Values estimated by a neural network for materials that may not exist (not simulated directly)

We ran ML-r2SCAN on YNi5 on SiGe(001) and found that its interface energy is -0.68 J/m².
When As on Se's site in WSe2 in P63/mmc is calculated with ML-HSE06 (remark: further charges may be stable), the transition level above valence band (+1/0) is 0.01 eV.
When amorphous ZnO-TeO2 (43 mol% TeO2, balance ZnO) is calculated with ML-r2SCAN+rVV10 (remark: a learned potential made the glass), the Young's modulus is 57 GPa.
We ran ML-r2SCAN with HSE06 band edges on a nickel dopant on a copper site (Ni_Cu) in tetragonal Cu2BeSiSe4 in #121 (Δμ at the growth limit of lowest defect ΔHf) (remark: further charges may be stable) and found that its formation energy with Fermi level in mid gap is 1.01 eV.
When a TiZn3/Si(111) Schottky contact is calculated with ML-r2SCAN, the interface energy is 0.55 J/m².
When AuIn2(111)/ZrS3 monolayer is calculated with ML-r2SCAN+rVV10 with HSE06 band edges (remark: this method failed a lab check), the electron barrier is 0.10 eV.
We ran ML-r2SCAN+U+rVV10 on monoclinic vanadyl hydroxide (VO(OH)2) in #15 (remark: without LO-TO splitting) and found that its highest zone-center phonon frequency is 3212 cm-1.
We ran ML-r2SCAN+U+rVV10 on the (010) face of orthorhombic Ru2Li2O5 in #63 and found that its surface energy is 0.90 J/m2.
We ran ML-r2SCAN+rVV10 on BL MnHgTe4 (remark: this method failed a lab check) and found that its work of separation is 0.426 J/m².
We ran ML-r2SCAN on a Ni/CdS(0001) Schottky contact and found that its interface energy is 0.91 J/m².
When amorphous Bi70Cu23Zr7 oxide is calculated with ML-r2SCAN+rVV10 (remark: a learned potential made the glass), the Young's modulus is 47.5 GPa.
When P63/mmc Hf(0001) on Fddd RuGa2(001) is calculated with ML-r2SCAN+rVV10 (remark: this method failed a lab check), the work of separation is 4.25 J/m².
When amorphous SiO2/HfO2 with an oxide layer of 75% Be and 25% Gd is calculated with ML-r2SCAN (remark: a learned potential made the glass; this method failed a lab check; the HfO2 is largely crystalline), the threshold shift is -0.089 V.
When monoclinic Ca2YAgSe4 in #10 is calculated with ML-r2SCAN+rVV10, the formation energy is -1.85 eV/atom.
We ran ML-RPBE on the (01-18) face of rhombohedral MgTaZnGa3Hg2 in #166 and found that its adsorption energy of H by RPBE is -0.20 eV.
We ran ML-r2SCAN+rVV10 on the (010) face of orthorhombic Rb2NaAlAs2 in #72 and found that its ionization energy is 1.74 eV.